Estimates, from a fitted model

For each compound: ML-estimated Young modulus [GPa]; ML-estimated Debye θ [K]; ML-estimated polycrystalline shear modulus [GPa]; ML-estimated enthalpy of formation ΔH_f [eV/atom]
Ti3Zr2C3N1.85P0.15 [Fm-3m]: 434 754 180 -1.38
HfV2Se7 [Pa-3]: 41.6 187 16 -0.87
La2Yb2NiO7 (lanthanum ytterbium nickel oxide): 179 395 68 -3.35
Sr3Co(CSb)3: 63 230 25 -0.34
La2Si0.1768C2.7692 [I-43d]: 113 348 44 -0.38
Zr2GaNi2Sb: 173 384 68 -0.79
GaFe3O (gallium iron oxide): 233 447 90 -0.64
Ti2Sn0.95Au0.05C [P63/mmc]: 213 476 90 -0.76